At the ML-r2SCAN meta-GGA level, Sr2PdAg3Te4 (P-4m2, tetragonal) shows a highest plasma frequency of 3.72 eV.
At the ML-r2SCAN meta-GGA level, La2Mn4AgP3 (P-4m2, tetragonal) shows a highest plasma frequency of 1.81 eV.
According to ML-r2SCAN meta-GGA, EuZnIn4 (Cmcm, orthorhombic) has a highest plasma frequency of 4.53 eV.
At the ML-r2SCAN meta-GGA level, PdZn4Sb2 (P4/mmm, tetragonal) shows a highest plasma frequency of 5.56 eV.
According to ML-r2SCAN meta-GGA, Sc4Zn5In4Ir4 (P42nm, tetragonal) has a highest plasma frequency of 3.73 eV.
At the ML-r2SCAN meta-GGA level, In3AuZn2 (P4/mmm, tetragonal) shows a highest plasma frequency of 8.70 eV.
At the ML-r2SCAN meta-GGA level, Y4Zr3Sn2IrPd11 (P-4m2, tetragonal) shows a highest plasma frequency of 3.60 eV.
At the ML-r2SCAN meta-GGA level, Mg4IrAg2 (R-3m, rhombohedral) shows a highest plasma frequency of 5.66 eV.
At the ML-r2SCAN meta-GGA level, Fe2TaAl (P4/mmm, tetragonal) shows a highest plasma frequency of 2.37 eV.
At the ML-r2SCAN meta-GGA level, V3Co8Ag (P3m1) shows a highest plasma frequency of 2.83 eV.
According to ML-r2SCAN meta-GGA, Ba4CoRh (C2/m, monoclinic) has a highest plasma frequency of 1.92 eV.
At the ML-r2SCAN meta-GGA level, Mn2NbIn12Sb3Mo (P4/mmm, tetragonal) shows a highest plasma frequency of 3.25 eV.
At the ML-r2SCAN meta-GGA level, Y8USe3Te4 (R-3m) shows a highest plasma frequency of 2.54 eV.
At the ML-r2SCAN meta-GGA level, Rh4Ni4Pt5 (I4/m, tetragonal) shows a highest plasma frequency of 4.60 eV.
At the ML-r2SCAN meta-GGA level, Pd2NiIn (P4/mmm, tetragonal) shows a highest plasma frequency of 4.42 eV.
According to ML-r2SCAN meta-GGA, La6Ti5Zn (Cmmm) has a highest plasma frequency of 2.30 eV.